Properties predicted by machine learning for known or invented materials (not simulated directly):

Compound	Symmetry	Method	Unscreened plasma frequency [eV]
SmPdZn	Pnma	ML-r2SCAN	3.87
Rh₂Zn	Cm	ML-r2SCAN	4.24
HfTa4Mo	F-43m	ML-r2SCAN	3.61
BaAuPdSn2	I4mm	ML-r2SCAN	4.88